# Machine-learning estimates for known or invented materials (not first-principles results)

With ML-DFT-r2SCAN, we obtain for the (10-10) surface of La3Pd5 [P-62m] an E_ads(O) from r2SCAN of -2.27 eV.
With ML-RPBE, we obtain for the (20-1) surface of CuInZrTe3 [C2/m] an adsorption energy of CH3 calculated with the RPBE functional of 1.28 eV.
With ML-DFT-r2SCAN, we obtain for the (100) surface of MnCu2Au2 [C2/m] an E_ads(F) from r2SCAN of -0.75 eV.
With an ML model of the study of adsorption in HSE06 (starting from r2SCAN's structures), we obtain for the (100) surface of Sc2Al5IrO12 [P-1] a HSE06 adsorption energy of H of 1.68 eV.
With ML-RPBE, we obtain for the (110) surface of CuGa2Se4 [I-42m] an adsorption energy of atomic nitrogen at the GGA-RPBE level of 1.99 eV.
Calculations on the (10-11) surface of NaYGe [P63/mmc] with ML-DFT-r2SCAN yield an E_ads(H) from r2SCAN of -0.63 eV.
With ML-RPBE, we obtain for the (114) surface of Ge2AuH2 [I4/mmm] an adsorption energy of atomic hydrogen at the GGA-RPBE level of 0.16 eV.
With ML-DFT-r2SCAN, we obtain for the (0001) surface of Ti8AlBN6 [P63/mmc] a ΔE_ads(OH) at the r²SCAN level of -2.85 eV.
Calculations on the (001) surface of Zr4Sc4Ni2Ir [P1] with ML-BEEF-vdW, on RPBE's structures yield a H adsorption energy (BEEF-vdW) of -1.00 eV.
With ML-RPBE, we obtain for the (0001) surface of NaGdCu2P2 [P-3m1] an adsorption energy of atomic hydrogen at the GGA-RPBE level of 0.25 eV.
With ML-RPBE, we obtain for the (11-20) surface of Zn3Ga [P63/mmc] an adsorption energy of CH3 calculated with the RPBE functional of 1.22 eV.
Calculations on the (110) surface of TmAu2Cd [Fm-3m] with an ML model of the study of adsorption in HSE06+D4 (starting from r2SCAN+rVV10's structures) yield an adsorption energy of hydrogen from HSE06 with the D4 dispersion correction of -0.24 eV.